| crystal | space group | method | remark | result |
|---|---|---|---|---|
| Sr2Tm6Al3Cu9O20 | P-62m | ML-r2SCAN | 4f levels left out | predicted band gap 2.3 eV |
| TeO2 homobilayer | - | ML-r2SCAN+rVV10 | this method failed a lab check | work of separation 0.45 J/m² |